{"compound": "Ba2TiS4", "space_group": "Pnma, No. 62", "system": "H interstitial", "method": "ML-DD-RSH-CAM", "remark": "further charges may be stable", "(0/1-) thermodynamic transition level above the valence band edge [eV]": 2.57}
{"compound": "MgSiAs2 (magnesium silicon arsenide)", "space_group": "I-42d, No. 122", "system": "Si-site Al", "method": "ML-r2SCAN with HSE06 band edges", "remark": "further charges may be stable", "(0/1-) thermodynamic transition level above the valence band edge [eV]": 0.06}
{"compound": "Si2(CN2)N2", "space_group": "Aea2, No. 41", "system": "N-site O", "method": "ML-DD-RSH-CAM", "remark": "further charges may be stable", "(0/1-) thermodynamic transition level above the valence band edge [eV]": 4.97}
{"compound": "ZnGeAsP", "space_group": "Cc, No. 9", "system": "Ge-site Ta", "method": "ML-r2SCAN with HSE06 band edges", "remark": "further charges may be stable", "(0/1-) thermodynamic transition level above the valence band edge [eV]": 1.20}
{"compound": "AgMg2GaSe4", "space_group": "I-42m, No. 121", "system": "antisite Ag on the Mg sublattice", "method": "ML-r2SCAN+rVV10 with HSE06 band edges", "remark": "further charges may be stable", "(0/1-) thermodynamic transition level above the valence band edge [eV]": 0.90}
{"compound": "In2Si2O7", "space_group": "C2/m", "system": "N on O's site", "method": "ML-r2SCAN with HSE06 band edges", "remark": "further charges may be stable", "(0/1-) thermodynamic transition level above the valence band edge [eV]": 2.88}
{"compound": "Bi2CuS3", "space_group": "P-1, No. 2", "system": "Bi vacancy defect", "method": "ML-HSE06", "remark": "further charges may be stable", "(0/1-) thermodynamic transition level above the valence band edge [eV]": 0.13}
{"compound": "Os2Si3 (osmium sesquisilicide)", "space_group": "Pbcn, No. 60", "system": "Si-site In", "method": "ML-HSE06", "remark": "further charges may be stable", "(0/1-) thermodynamic transition level above the valence band edge [eV]": 0.00}